Machine-learning estimates for known or invented materials (not calculations):

Q: What does ML-r2SCAN meta-GGA give for La3Sm3MnGa2PtO14 (P-43m) (at 300 K)?
A: The lattice thermal diffusivity is 1.17 mm²/s.

Task: estimate the ML-r2SCAN meta-GGA result for CaBi(BO3)2 (R-3, No. 148) (at T = 300 K).
Answer: lattice thermal diffusivity 1.63 mm²/s

Task: estimate the ML-r2SCAN meta-GGA result for NaEr(SO4)2 (P2_1/m, No. 11) (at T = 300 K).
Answer: lattice thermal diffusivity 0.74 mm²/s

Q: What does ML-r2SCAN+U give for CaNbVO6 (Cm, No. 8) (at T = 300 K)?
A: The lattice thermal diffusivity is 1.15 mm²/s.

Q: What does ML-r2SCAN meta-GGA give for La2CaPdO6 (P2_1/c, No. 14) (at T = 300 K)?
A: The lattice thermal diffusivity is 1.35 mm²/s.

Q: What does ML-r2SCAN+U give for MnZn2Fe3O8 (R3m, No. 160) (at T = 300 K)?
A: The lattice thermal diffusivity is 4.4 mm²/s.

Task: estimate the ML-r2SCAN+rVV10 result for WMoTe2Se2 (P-6m2, No. 187) (at T = 300 K).
Answer: lattice thermal diffusivity 14.8 mm²/s

Task: estimate the ML-r2SCAN+U result for AcCo3O6 (C2/m, No. 12) (at T = 300 K).
Answer: lattice thermal diffusivity 12.5 mm²/s

Q: What does ML-r2SCAN+U give for TiTa3O6 (R-3, No. 148) (at T = 300 K)?
A: The lattice thermal diffusivity is 4.8 mm²/s.

Q: What does ML-r2SCAN meta-GGA give for Mg2TeSiP4 (I-4, No. 82) (at T = 300 K)?
A: The lattice thermal diffusivity is 5.6 mm²/s.

Q: What does ML-r2SCAN+U give for CuSc3O6 (Imma, No. 74) (at T = 300 K)?
A: The lattice thermal diffusivity is 3.61 mm²/s.

Task: estimate the ML-r2SCAN meta-GGA result for Ba3Sr9U4O24 (C2/m) (at 300 K).
Answer: lattice thermal diffusivity 0.87 mm²/s

Q: What does ML-r2SCAN meta-GGA give for La2SnS5 (Pbam, No. 55) (at T = 300 K)?
A: The lattice thermal diffusivity is 1.33 mm²/s.

Q: What does ML-r2SCAN+rVV10 give for AgGaSiTe4 (I-4, No. 82) (at T = 300 K)?
A: The lattice thermal diffusivity is 2.00 mm²/s.

Q: What does ML-r2SCAN+U give for MgF2 (P4_2/mnm, No. 136) (at T = 300 K)?
A: The lattice thermal diffusivity is 7.5 mm²/s.

Task: estimate the ML-r2SCAN meta-GGA result for Rb2Zr(BO3)2 (R-3m, No. 166) (at T = 300 K).
Answer: lattice thermal diffusivity 1.56 mm²/s